Estimates, from a fitted model

Columns: ML-estimated highest phonon frequency [cm⁻¹]; ML-estimated volume per atom [Å³]
O7 P2 Ru1: 1205 12.33
copper(I) selenocyanate: 2189 18.89
RbAgCl3 (rubidium silver chloride) (I4/mcm, tetragonal): 268 26.8
thallium triiodide: 153 41.3
SmHfF7 (samarium hafnium fluoride): 643 15.71
Ba1 Br6 Hf1 O18: 877 16.04
Ge1 O3 Ti1: 739 13.68
YbVSe4 (ytterbium vanadium selenide): 297 23.3
Cl6 K2 Si1: 468 25.9
F: 1108 15.15
H3 O4 Sb1: 2962 8.86
P-31c KAg(SN)2: 1163 20.9
Pm-3m Ba2ScRuO5: 713 14.50
rubidium tetrachloroplatinate: 326 31.9
NaVF3 (sodium vanadium fluoride): 523 12.29
palladium pernitride: 1139 10.27
NiAgSi2 (nickel silver silicide) (P-6m2, hexagonal): 393 14.46
DyMnF3: 459 14.00
Bi2MnNiO6 (bismuth manganese nickel oxide): 649 11.91
MgSe0.02S0.98: 277 17.68
C2/m Yb3ONTe2: 528 22.1
SrIrSe3 (strontium iridium selenide): 223 22.7
Ni0.54Ag0.159V2.05Se4Cu0.371: 326 18.90